Estimated by a model fitted to DFT

| Compound | Method | Remark | Work of separation [J/m²] |
|---|---|---|---|
| Pnnm CuSe2(010) on P-6m2 WC(10-10) | estimated r2SCAN+rVV10 | - | 1.4 |
| tetragonal SnO<sub>2</sub>(100) deposited on double perovskite Ca<sub>3</sub>WO<sub>6</sub>(010) | estimated r2SCAN+rVV10 | - | 2.14 |
| full-Heusler Co<sub>2</sub>FeAl(100) deposited on 1:2 ordered perovskite Ba<sub>3</sub>MgNb<sub>2</sub>O<sub>9</sub>(01-11) | estimated r2SCAN+rVV10 | this method failed a lab check: work of separation | 3.2 |
| face-centered cubic Pd(110) deposited on orthorhombic Pd<sub>3</sub>B(010) | estimated r2SCAN+rVV10 | - | 3.3 |
| thortveitite-type Lu<sub>2</sub>Si<sub>2</sub>O<sub>7</sub>(010) deposited on cubic PbS(100) | estimated r2SCAN+rVV10 | - | 1.08 |
| P21/c Ca3WO6(001) on R-3m NaErS2(10-14) | estimated r2SCAN+rVV10 | - | 1.36 |
| tetragonal ZnGa<sub>2</sub>S<sub>4</sub>(100) deposited on cubic MgS(100) | estimated r2SCAN+rVV10 | - | 0.28 |
| Tl(0001) coating on scheelite-structured CaMoO<sub>4</sub>(001) | estimated r2SCAN+rVV10 | this method failed a lab check: a work of adhesion's change between two substrates | 0.4 |
| P42/mnm MoO2(101) on P63/mmc Ru(0001) | estimated r2SCAN+rVV10 | - | 3.04 |
| tetragonal AlInAs<sub>2</sub>(001) [zincblende (100)] deposited on cubic ZnFe<sub>2</sub>O<sub>4</sub>(100) | estimated r2SCAN+rVV10 | - | 1.68 |
| trigonal Ti<sub>3</sub>O(0001) deposited on cubic ZrRu(110) | estimated r2SCAN+rVV10 | - | 4.33 |
| TaN(10-11) [P-6m2] deposited on orthorhombic Ag<sub>5</sub>SbS<sub>4</sub>(010) | estimated r2SCAN+rVV10 | this method failed a lab check: work of separation | 3 |